- Hf₃Ir/amorphous ZrO₂ interface: ML-r²SCAN (remark: a learned potential made the glass) rigid work of separation 4.26 J m⁻²
- hexagonal Sn₅NiTi₆La₅ in P6mm: ML-r²SCAN modulus of rigidity 40.4 GPa
- RuO₂(110) on InAs(110): ML-r²SCAN+rVV10 (remark: this method failed a lab check) ideal work of separation 1.24 J m⁻²
- cubic Fe₂SrBa₃H₁₂ in Fm3̄m, at 300 kelvin: ML-r²SCAN lattice thermal conductivity without isotope scattering 6.7 W/m·K
- orthorhombic In₃Cu in Cmcm: ML-r²SCAN predicted electronic band gap 0.00 eV
- ErZn12 on β-Ga2O3(-201): ML-r²SCAN with HSE06 band edges (remark: this method failed a lab check; 4f levels left out) E_c − E_F at the interface -0.03 eV
- bilayer CrBr₃: ML-r²SCAN+rVV10 (remark: this method failed a lab check) W_sep 0.202 J m⁻²
- amorphous Ta34Cu29Si22Hf15 oxide: ML-r²SCAN (remark: a learned potential made the glass) static relative permittivity 12.7
- Zr₃In/ZnO(0001) stack: ML-r²SCAN with HSE06 band edges (remark: this method failed a lab check) E_c − E_F at the interface -0.35 eV
- amorphous In₁₃S₈₇: ML-r²SCAN+rVV10 (remark: a learned potential made the glass) energy of formation -0.10 eV/atom
- amorphous Ge₀.₆₅Al₀.₃₅OxNy (N/(N+O) = 0.84): ML-r²SCAN with HSE06's shift (remark: a learned potential made the glass; this method failed a lab check) predicted Tauc band gap 3.44 eV
- amorphous Al₀.₈₁Y₀.₁₉O₁.₅: ML-r²SCAN (remark: a learned potential made the glass) ΔE_f -3.25 eV/atom
- BaGe6Ir6Rh6 in Cmme: ML-r²SCAN enthalpy of formation -0.42 eV/atom
- tetragonal WMn₂CuN₄ in I4̄: ML-HSE06 predicted electronic band gap 1.09 eV
- orthorhombic HgAg₂SiTe₄ in Pmn2₁, (110) surface plane, from the bulk band edges: ML-HSE06 ionization potential 5.15 eV
- amorphous Ti₀.₆₂Hf₀.₃₅Al₀.₀₃O₁.₉₈₅: ML-r²SCAN with HSE06's shift (remark: a learned potential made the glass; this method failed a lab check) predicted Tauc band gap 4.13 eV